At the ML-r2SCAN level, CaAu2In2 (C2/m) shows a Fermi-level density of states of 0.390 per eV per atom.
At the ML-r²SCAN+rVV10 level, Y4In3S8 (C2/m) shows a Fermi-level density of states of 0.240 per eV per atom.
According to ML-r2SCAN, AgPd₈Y₃ (R3m) has a Fermi-level density of states of 0.498 per eV per atom.
At the ML-r2SCAN level, GaRhSrGe₂ (I4̄m2) shows a Fermi-level density of states of 0.340 per eV per atom.